Estimated by a model fitted to DFT

When P at a site normally held by O adjacent to a single K interstitial in α-quartz SiO2 is calculated with surrogate HSE06, the association energy for P_O(+2) + K_i(+1) → P_O–K_i(+3) is -0.58 eV.
We ran surrogate HSE06 on Re on In's site next to interstitial Mn in crystalline InGaZnO4, with Ga and Zn ordered in rows and found that its charge-neutral pair binding energy is 0.88 eV.
When the nearest-neighbour pair of Sc at a site normally held by Ge and one Li atom in place of a host Ge atom in argutite (GeO2) is calculated with ML-HSE06, the equilibrium binding energy at the conduction band's bottom is -1.14 eV.
We ran ML-HSE06 on Ag on the Hf sublattice immediately neighbouring one S atom in place of a host O atom in baddeleyite-type HfO2 and found that its pair binding energy at total charge -1 is 2.84 eV.
We ran estimated HSE06 on a vacancy of B next to interstitial Cr in zinc-blende BAs and found that its binding energy (positive if they attract) (v_B(0) + Cr_i(+1) → v_B–Cr_i(+1)) is 1.67 eV.
When interstitial Fe diffusion in TiO2 [P42/mnm] (rutile, charge +2) is calculated with ML-estimated r2SCAN, the migration barrier is 1.26 eV.
When a nearest-neighbor pair of a Fe atom at an interstitial site and Sn in place of one Si atom in diamond cubic Si is calculated with surrogate HSE06, the reaction energy gain for Sn_Si(0) + Fe_i(+1) → Sn_Si–Fe_i(+1) is 0.04 eV.
When P on the Si site beside Be on the Si site in hafnon, HfSiO4 is calculated with ML-HSE06, the binding energy (positive if they attract) (Be_Si(-1) + P_Si(+1) → Be_Si–P_Si(0)) is 0.4 eV.
When the first-neighbour pair formed by the Mg-on-Si substitution and F substituting for C in 4H-SiC [P63mc] is calculated with ML-predicted HSE06, the neutral complex dissociation energy is 5.74 eV.
We ran ML-estimated HSE06 on an extra, interstitial sodium atom beside calcium at a cadmium site in zinc-blende CdTe and found that its reaction energy gain for Ca_Cd(0) + Na_i(+1) → Ca_Cd–Na_i(+1) is 0.09 eV.
We ran ML-estimated HSE06 on C on N's site next to interstitial Co in alpha-GaN and found that its binding energy (positive if they attract) (C_N(0) + Co_i(+2) → C_N–Co_i(+2)) is 1.74 eV.
When the Mo_Zr-F_i pair in monoclinic ZrO2 [P21/c] is calculated with ML-predicted HSE06, the binding energy (positive if they attract) (between neutral defects) is 2.33 eV.